Surrogate-model predictions

crystal; method; remark; work of separation [J/m^2]
orthorhombic perovskite-structured LaInO3(001)/K(110) interface; ML-predicted r²SCAN+rVV10; this method failed a lab check: a work of adhesion's change between two substrates; 1.04
P21/m Nb2Se3(10-1) on C2/m TaSb2(10-1); ML-predicted r²SCAN+rVV10; -; 0.43